{"formula": "GaRh2Zn", "sg": "Pmmm", "xc": "ML-DFT (r2SCAN)", "unscreened plasma frequency [eV]": 5.75}